Estimates, from a fitted model

# ML-estimated band gap [eV]; ML-estimated Debye temperature [K]; ML-estimated bulk modulus [gigapascals]; ML-estimated volume per atom [Å³ per atom]; ML-estimated enthalpy of formation ΔH_f [eV/atom]
Ni0.75Pt0.25S2, 0.28, 367, 77, 16.1, -0.42
NbPO4, 3.09, 454, 60, 12.7, -2.65
CeP2BiO8, 3.32, 396, 95, 13.2, -2.73
Sr2Mg2InSe2F4, 3.12, 311, 62, 18.6, -2.85
In1.93Ag0.07Se2.85, 1.52, 179, 32.1, 28, -0.60
V2Zn10Br3N9, 2.44, 380, 106, 14.4, -0.57
Nb2PdSe2S4, 0.76, 243, 52, 19.7, -0.88
Zn2Sc0.6Ga0.4CuS4, 2.40, 329, 77, 19.5, -1.07
NdLa0.99Y0.01O3, 5.06, 382, 133, 16.0, -3.74
Sn0.83Co0.17S2, 1.64, 257, 37.5, 22, -0.48
Cu2GeSe2.2S0.8, 1.12, 262, 69, 21, -0.31
Ba2GaO4, 3.94, 317, 83, 16.9, -2.72
Cs2.82K0.18Nb2AsSe11, 1.41, 150, 17.2, 31, -0.82
Y0.53La0.47H3, 2.27, 441, 72, 10.4, -0.62
MnI0.4O1.6, 2.77, 322, 87, 14.0, -1.57
Sn2GeSe4, 1.16, 182, 25.1, 27, -0.38